All values below are estimates from a machine-learned model of what the named method would give, not calculations or measurements. Some random noise has been added.

Turning to In on the Si sublattice at the plane of contact between Ni3Ge (Cu3Au type) and Si(100) (remark: an idealized interface), the estimated r²SCAN dopant segregation energy (positive if the dopant prefers the semiconductor interior to every interface site) amounts to -1.63 eV.
The estimated r²SCAN functional places the impurity-modified work of separation for the CuAu(101)/rutile-type ZnF2(110) interface after the addition of an amount of B equivalent to 1/2 ML (remark: not checked against measurements) at about 0.54 J/m².
Modelling the complex formed by substitutional Bi on the O site and a Pt interstitial defect in A-La2O3 with estimated HSE, one finds that the pairing energy (energy cost of separating the pair) for neutral defects is 3.8 eV.
Using estimated HSE, we find that the pair binding energy (> 0 is attractive) for neutral defects for the Znᵢ-Ruᵢ complex in bixbyite diindium trioxide is 0.1 eV.
The short answer is that the estimated r²SCAN segregation energy (dopant energy at the best interface site minus that inside the semiconductor) for the vanadium interstitial sitting between the PtGe film and the Si(100) surface (remark: an idealized interface) is -2.3 eV.
[estimated r²SCAN+rVV10] The relaxed interfacial work of separation for Ce(001) on Zr-terminated aluminium diboride-type ZrB2(0001) with B at a coverage of 0.80 ML where the two meet (remark: this method has passed no lab check, and failed one on pairs that react) is 3.3 J/m².
We report the estimated r²SCAN dopant segregation energy (best interface site relative to the semiconductor interior, negative if the interface is preferred) for the Pt7Cu/Si(110) interface with an interstitial Mn atom (remark: an idealized interface) as about -1.75 eV.
Going by estimated r²SCAN, the separation energy per unit area (after relaxation, impurity kept on the side that minimizes the energy) for FeB-type TiSi(110) coated with Au(001), with Mn at an areal density of 5.4 nm^-2 at the boundary (remark: not checked against measurements) should be 2.71 J/m².
For the stepwise interstitial binding energy for the complex formed when an interstitial Pt atom joins a vacant site bordered by four Be in substitutional positions in diamond cubic silicon (remark: all defects neutral), the estimated HSE value is 3.3 eV.
For a system consisting of H on Ge's site next to Ni on Ge's site in diamond-cubic Ge (Fd-3m), the estimated HSE binding energy (positive if they attract) (between neutral defects) is 1.2 eV.
In the case of B on a host lattice site at the buried interface of RhIn-covered Si(100) (remark: an idealized interface), the interface segregation energy from estimated r²SCAN is -0.7 eV.
With estimated r²SCAN, the work of separation (relaxed, with the impurity staying on whichever surface gives the lower energy) for the Nb(110)/CrB-type NbB(111) interface with F at 0.19 monolayer coverage (remark: not checked against measurements) is 3.3 J/m².
Property: segregation energy per dopant atom; system: an extra vanadium atom between lattice sites located at the Ge(111)/Al boundary (remark: an idealized interface); estimated r²SCAN value: -1.9 eV.
Using estimated r²SCAN+rVV10, we find that the film-substrate work of separation (including relaxation, with the impurity remaining on the surface where it is more stable) for Ir(111)/ruthenium diboride-type RuB2(110) with 7.6 Cl atoms per square nanometre between film and substrate (remark: this method has passed no lab check, and failed one on pairs that react) is about 0.4 J/m².
Applied to the In(101)/FeB-type TiSi(001) junction incorporating N impurities at 1.4e15 cm⁻² (remark: not checked against measurements), estimated r²SCAN gives the impurity-modified work of separation as about 0.4 J/m².
The estimated HSE result for the binding energy (positive if they attract) (between neutral defects) of C on O's site next to interstitial Zn in ceria (CeO2) (Fm-3m) is about 2.7 eV.
In the case of the complex formed by the niobium interstitial and the gold interstitial in hexagonal lanthanum(III) oxide (P-3m1), the binding energy (positive if they attract) (between neutral defects) from estimated HSE is 3.77 eV.
Property: segregation energy; system: a single Pt interstitial at an interface site in the Hf5Si3/Si(111) stack (remark: an idealized interface); estimated r²SCAN value: -2.2 eV.
